Estimates for ideal, clean interfaces

{"formula": "SrMg(100) (Pm3̄m)/CuAu₃(110) (Pm3̄m) junction", "xc": "ML-estimated r2SCAN+rVV10", "work of separation per unit area [J/m2]": 3}
{"formula": "P63/mmc Ta2GaC(0001) on Pnma SrCaSn(100)", "xc": "ML-estimated r2SCAN+rVV10", "remark": "this method failed a lab check: work of separation", "work of separation per unit area [J/m2]": 1.7}
{"formula": "Ta(110) (Im3̄m)/InSe(0001) (P6̄m2) junction", "xc": "ML-estimated r2SCAN+rVV10", "remark": "this method failed a lab check: work of separation", "work of separation per unit area [J/m2]": 2.2}
{"formula": "ZrB₂(101̄1) (P6/mmm)/Li₂AgSb(110) (F4̄3m) junction", "xc": "ML-estimated r2SCAN+rVV10", "remark": "this method failed a lab check: work of separation", "work of separation per unit area [J/m2]": 1.9}